(301) IrFe8 surface (No. 139) by ML-RPBE -> RPBE adsorption energy of CO -1.67 eV
Sr2HfMnO6 (No. 225) by ML-r2SCAN -> hole effective mass 2.02 m₀
SiAlTiOxNy glass (Si:Al:Ti = 55:28:17, O:N = 93:7) by an ML model of a learned potential -> ρ 2.58 g cm⁻³
ScZn2Bi3O12 (No. 2), calculated at 300 K by ML-r2SCAN -> isotopically pure lattice thermal conductivity 3.3 W/m·K
SiAlTaOxNy glass (Si:Al:Ta = 71:23:6, O:N = 70:30) by ML-r2SCAN (remark: a learned potential made the glass) -> energy of formation per atom -2.30 eV atom⁻¹
La2Cu2O2TeGe (No. 99), Ge vacancy by ML-DD-RSH-CAM (remark: further charges may be stable) -> charge-state transition level (1+/0) referenced to the VBM 0.19 eV
hexagonal Ho(10-10)/tetragonal Sr2TiO4(001) contact by ML-r²SCAN+rVV10 with HSE06 band edges (remark: this method failed a lab check; 4f levels left out) -> electron barrier height -0.09 eV
half-Heusler LiZnP(110) with a cubic AlP(111)B overlayer by ML-r²SCAN+rVV10 (remark: this method failed a lab check) -> work of interfacial separation 1.31 J m-2